Estimates, from a fitted model

For each compound: ML-estimated index of refraction; ML-estimated energy gap [eV]; ML-estimated Debye temperature [K]
CsTe<sub>2</sub>O<sub>4</sub>F<sub>5</sub>: 1.6 4.03 200
NH<sub>4</sub>CdBr<sub>3</sub>: 1.8 4.11 170
Ca(NH<sub>3</sub>)<sub>2</sub>Cl<sub>2</sub> (space group #74): 1.6 6.19 360
KAu(CGe)<sub>2</sub>: 2.7 1.95 220
Gd<sub>3</sub>La<sub>5</sub>O<sub>12</sub>: 2.0 5.37 370
LiBe<sub>4</sub>SbO<sub>7</sub>: 1.8 5.73 760
Rb0.97K0.03IO3: 1.8 3.94 210
Gd0.94Er0.06VO4: 2.0 3.75 400